Estimated by a model fitted to DFT

compound, symmetry, system, method, remark, result
molybdenite (MoS2), P63/mmc, niobium substituting for molybdenum paired with phosphorus substituting for molybdenum, ML-estimated HSE06, shallow levels aren't counted, 0/-1 charge-state transition energy above the VBM 0.12 eV
diamond cubic Si, -, Fe_i-Fe_i complex, surrogate HSE06, shallow levels aren't counted, thermodynamic charge transition level (+2/+1) from the valence band 0.39 eV
monoclinic HfO2, P21/c, Li interstitial immediately neighbouring interstitial C, ML-HSE06, shallow levels aren't counted, transition level above valence band (+1/-1) 3.25 eV
4H-SiC, -, nearest-neighbor pair of a Sn_C substitution and C substituting for Si, ML-estimated HSE06, shallow levels aren't counted, thermodynamic charge transition level (+2/+1) from the valence band 0.38 eV
α-quartz GeO2, P3121, complex of a lutetium atom occupying a germanium site and silicon substituting for germanium, ML-predicted HSE06, shallow levels aren't counted, "+1/0 level, VBM-referenced 1.04 eV"
bixbyite In2O3, -, one Ga atom in place of a host O atom next to the Si-on-In substitution, estimated HSE06, shallow levels aren't counted, +2/0 level relative to the VBM 2.02 eV
zinc-blende SiGe, F-43m, "P_Si-Re_Ge complex, an ordered alloy", ML-HSE06, shallow levels aren't counted, +1/0 thermodynamic level (from VBM) 0.82 eV
theta-Al2O3, -, Se_O substitution beside an O_Al substitution, estimated HSE06, shallow levels aren't counted, transition level above valence band (+3/+2) 0.52 eV
InGaZnO4, P2/m, "nearest-neighbour configuration of the O_i defect and Be on the Zn sublattice, an ordered alloy", ML-HSE06, shallow levels aren't counted, +2/+1 charge-state transition energy above the VBM 0.26 eV
zinc-blende GaAs, -, F_As-K_Ga pair, estimated HSE06, shallow levels aren't counted, E(0/-2) − E_VBM 1.22 eV
β-Ga2O3, -, Na on Ga's site next to Zr on Ga's site, surrogate HSE06, shallow levels aren't counted, ε(+1/0) above the valence band maximum 0.76 eV
fluorite CeO2, -, O on Ce's site next to interstitial Cu, surrogate HSE06, shallow levels aren't counted, E(+1/-1) − E_VBM 2.3 eV
zircon-type ZrSiO4, -, pair made of calcium incorporated on the zirconium sublattice and an interstitial vanadium atom, ML-predicted HSE, shallow levels aren't counted, trap level E_t − E_v (-/2-) 5.81 eV
cubic diamond (C), -, single Ni interstitial in the first coordination shell of N on the C sublattice, ML-predicted HSE06, shallow levels aren't counted, 0/-1 thermodynamic level (from VBM) 4.32 eV
β-Si3N4, -, In on Si's site next to Si on N's site, ML-predicted HSE06, shallow levels aren't counted, ε(0/-2) referenced to the valence band edge 3.85 eV
germanium, -, Zn at a site normally held by Ge adjacent to one Al atom in place of a host Ge atom, ML-predicted HSE06, shallow levels aren't counted, transition level above valence band (-1/-2) 0.28 eV
wurtzite GaN, P63mc, nearest-neighbor pair of a La_Ga substitution and substitutional C on the Ga sublattice, ML-estimated HSE06, shallow levels aren't counted, transition level above valence band (+1/0) 3.03 eV
wurtzite AlN, P63mc, sulfur substituting for nitrogen paired with interstitial potassium, surrogate HSE06, shallow levels aren't counted, location of ε(+1/0) above the valence band edge 4.8 eV
alpha-quartz SiO2, -, Li_Si-F_i pair, ML-HSE06, shallow levels aren't counted, -2/-3 level relative to the VBM 4.84 eV
2H-WS2, P63/mmc, complex of substitutional Ca on the W sublattice and an O atom occupying a S site, ML-estimated HSE06, shallow levels aren't counted, "0/-1 level, VBM-referenced 0.34 eV"
"Hf0.5Zr0.5O2 in hafnia's polar orthorhombic form, with Hf and Zr in alternate (001) planes", -, Te on O's site next to Ti on Hf's site, ML-estimated HSE06, shallow levels aren't counted, +4/+2 ionization level above the VBM 1.46 eV
3C-GaP, -, one C atom in place of a host Ga atom in the first coordination shell of the Mn interstitial, ML-estimated HSE06, shallow levels aren't counted, +2/+1 level relative to the VBM 0.69 eV
bulk hexagonal BN, -, nearest-neighbour configuration of Ga on the B sublattice and P on the B sublattice, ML-HSE06, shallow levels aren't counted, "+2/+1 level, VBM-referenced 2.85 eV"
rhombohedral LaAlO3, R-3c, F-on-O substitution next to Cu at a site normally held by Al, ML-predicted HSE06, shallow levels aren't counted, transition level above valence band (+2/+1) 0.17 eV
cubic CaF2, -, interstitial C atom and W occupying one Ca site on neighbouring sites, ML-estimated HSE06, shallow levels aren't counted, ε(+3/+2) above the valence band maximum 3.14 eV
rutile SnO2, -, one Sn atom in an interstitial position and Nb on the Sn sublattice side by side, ML-HSE06, shallow levels aren't counted, transition level above valence band (+5/+3) 1.53 eV
bixbyite Y2O3, -, nearest-neighbor pair of a Sc_Y substitution and carbon at an yttrium site, ML-HSE06, shallow levels aren't counted, thermodynamic -3/-4 level above the valence band 5.31 eV
zircon-type HfSiO4, -, Be_i-Hf_i complex, ML-HSE06, shallow levels aren't counted, transition level above valence band (+1/0) 5.52 eV
ZB indium(III) phosphide, -, complex of vanadium in an interstitial position and fluorine in an interstitial position, ML-HSE06, shallow levels aren't counted, transition level above valence band (+2/+1) 0.61 eV
zinc-blende AlAs, -, single Re atom replacing Al directly beside substitutional Ga on the As site, ML-predicted HSE06, shallow levels aren't counted, transition level above valence band (+2/+1) 0.05 eV
rock-salt MgO, -, interstitial Cl next to interstitial Cu, ML-HSE06, shallow levels aren't counted, ε(+3/+2) referenced to the valence band edge 1.83 eV
zinc-blende ZnSe, F-43m, C in place of one Zn atom paired with a H atom at an interstitial site, ML-estimated HSE06, shallow levels aren't counted, transition level above valence band (+1/-1) 1.75 eV